# Approximate values from a learned model for known or invented materials

crystal, method, remark, result
LaAl0.25Lu0.75O3/CaSnO3 heterojunction on SrTiO3(001), an ML model of a dielectric-dependent hybrid with spin–orbit coupling, this method failed a lab check, valence band lineup (LaAl0.25Lu0.75O3 measured from CaSnO3) 1.39 eV
β-Al0.25Ga1.75O3/β-Al0.5In0.5GaO3 heterojunction on β-In0.25Ga1.75O3(001), an ML model of a dielectric-dependent hybrid with spin–orbit coupling, this method failed a lab check, valence band lineup (β-Al0.25Ga1.75O3 measured from β-Al0.5In0.5GaO3) -0.13 eV